Cd2NiAs2 (#164), (0001) facet; ML-r2SCAN+rVV10; surface energy γ 0.6 J/m²
non-crystalline Te-Ge-P-Si (35 at.% Ge, 11 at.% P and 3 at.% Si, balance Te); ML-DFT (r2SCAN) (remark: a learned potential made the glass); total dielectric constant (electronic + ionic) 27
non-crystalline Al-Si-O (cation ratio Al:Si = 70:30); ML-r2SCAN with HSE06's shift (remark: a learned potential made the glass; this method failed a lab check); predicted optical gap E_opt from Tauc extrapolation 5.9 eV
C6H4Al2Cl6N2Se (C2/c); ML-hybrid DFT (HSE06); predicted band gap 3.0 eV
MgZn4B4 (#137); ML-DFT (r2SCAN); Drude plasma energy ħΩ_p 5.1 eV
Sr2GeS4 (#40), nitrogen-on-sulfur substitution; ML-hybrid DFT (HSE06) (remark: further charges may be stable); (0/−) level relative to the valence band maximum 1.3 eV
ZnSbAsO4 (#55), Sb_{i} diffusion, ion charge: 2, path: the easiest; ML-r2SCAN on a learned potential's paths; migration energy 0.5 eV
Rb2LiPO4 (#11); ML-DFT (r2SCAN); electron effective mass m* 0.5 mₑ